Ru-Ga-Pd compound Ru₂GaPd (I4/mmm); ML-r²SCAN; reflectance (450 nm): 66 %
Hf21Sc3Cr40Rh8 (P-3); ML-r²SCAN; reflectance (450 nm): 54 %
gallium indium tin telluride (GaIn₂SnTe₄) (P2/m); ML-r²SCAN+rVV10; reflectance (450 nm): 60 %
Ti6RhZn2 (Immm); ML-r²SCAN; reflectance (450 nm): 52 %
V-Mo-Pt compound V₆Mo₅Pt (Immm); ML-r²SCAN; reflectance (450 nm): 59 %
Bi-In-Ga compound Bi₅In₆Ga (Immm); ML-r²SCAN; reflectance (450 nm): 78 %
Ca-Pt-Ga-Au compound Ca₂Pt₂Ga₃Au (P2₁2₁2); ML-r²SCAN; reflectance (450 nm): 49 %
Ag₃SeF₂ (Immm); ML-r²SCAN+rVV10; reflectance (450 nm): 19 %
Ba₃AcMg₉Al₃Pt₄ (Cmcm); ML-r²SCAN; reflectance (450 nm): 52 %
ordered Mg₀.₈Zn₀.₂Pd (P4/mmm); ML-r²SCAN; reflectance (450 nm): 52 %
Ba-Tc-Al compound Ba₅Tc₃Al₂ (I2₁3); ML-r²SCAN; reflectance (450 nm): 51 %
La₆Te₁₀PbN₂O₆ (Pm); ML-r²SCAN; reflectance (450 nm): 33 %
Ta5Mo3IrPb (P-1); ML-r²SCAN; reflectance (450 nm): 55 %
Y-Mg-Ag-Ru compound Y₃Mg₂Ag₂Ru (I4/mcm); ML-r²SCAN; reflectance (450 nm): 52 %
hafnium silicide (Hf₂Si) (P6₃mc); ML-r²SCAN; reflectance (450 nm): 48 %
Y-Ni-Pd compound Y₂NiPd₃ (Pmm2); ML-r²SCAN; reflectance (450 nm): 53 %
Zn-Rh-Ni compound Zn₆Rh₅Ni (P6mm); ML-r²SCAN; reflectance (450 nm): 52 %
gallium platinum silicide (Ga₂Pt₅Si₄) (P6̄m2); ML-r²SCAN; reflectance (450 nm): 47 %
BaMg4Al3In2 (I-4m2); ML-r²SCAN; reflectance (450 nm): 71 %
cesium rubidium palladium germanide (CsRbPdGe₂) (P1̄); ML-r²SCAN; reflectance (450 nm): 34 %
SiSn₇Ge₂C₆ (P4̄m2); ML-r²SCAN; reflectance (450 nm): 37 %
HfNi₂Ge₂As₄ (Cm); ML-r²SCAN+rVV10; reflectance (450 nm): 51 %
ordered ZrIn₀.₈Al₀.₂ (P4/m); ML-r²SCAN; reflectance (450 nm): 47 %
CaSr2PdPt2Sn3 (Amm2); ML-r²SCAN; reflectance (450 nm): 45 %
Cr-Au-Cu compound CrAu₃Cu₄ (I4/mmm); ML-r²SCAN; reflectance (450 nm): 58 %
Hf3Ti6VMo12Pt2 (Pm); ML-r²SCAN; reflectance (450 nm): 57 %
Ba-Mg-Ga compound BaMg₅Ga₂ (Immm); ML-r²SCAN; reflectance (450 nm): 64 %
DyYAg (P-62m); ML-r²SCAN; reflectance (450 nm): 47 %
OFe₂SnS (P4/mmm); ML-r²SCAN; reflectance (450 nm): 47 %
Mn-Fe-Co-Ag compound Mn₈Fe₂₁Co₂₈Ag₄ (P4₂mc); ML-r²SCAN; reflectance (450 nm): 53 %
La2Mg3Ir2 (C2/m); ML-r²SCAN; reflectance (450 nm): 51 %
KGa₂Mo₃W₆O₉ (P6₃/m); ML-r²SCAN+rVV10; reflectance (450 nm): 39 %